| formula | symmetry | theory | electronic dielectric constant |
|---|---|---|---|
| Cs3K2Sr2Ta2O8F3 | C2/m | ML-r²SCAN and HSE06 | 2.74 |
| Ca$_{2}$CdMgGe$_{4}$O$_{12}$ | P2$_{1}$ | ML-r²SCANh | 3.11 |
| Ag$_{2}$ZrF$_{7}$ | C2/c | ML-hybrid DFT (HSE06) | 5.80 |
| Ba$_{2}$TaNb$_{3}$O$_{12}$ | P2$_{1}$ | ML-hybrid DFT (HSE06) | 4.37 |
| K$_{8}$TeWO$_{10}$ | P-1 | ML-DFT (r2SCAN) | 2.89 |
| PdSiS$_{3}$ | P-31m | ML-r²SCAN and r²SCAN+rVV10 | 7.41 |
| Ga$_{4}$OF$_{11}$ | P1 | ML-hybrid DFT (HSE06) | 2.29 |
| Al2Co2CuO6 | C2/m | ML-hybrid DFT (HSE06) | 3.99 |
| YScTe$_{3}$ | C2/c | ML-DFT (r2SCAN) | 10.0 |
| Sr$_{7}$Ge$_{10}$PtO$_{28}$ | Pc | ML-r²SCANh | 3.08 |
| K$_{2}$PbO$_{3}$ | Cmc2$_{1}$ | ML-hybrid DFT (HSE06) | 3.22 |
| Ba3U2PuO9 | C2/m | ML-PBEsol+U | 5.38 |